Estimated by a model fitted to DFT

| formula | case | functional | remark | (+2/+3) level relative to the valence band maximum [eV] |
|---|---|---|---|---|
| monoclinic HfO2 | H interstitial neighboring C replacing Hf | ML-predicted hybrid DFT (HSE06) | shallow levels aren't counted | 0.23 |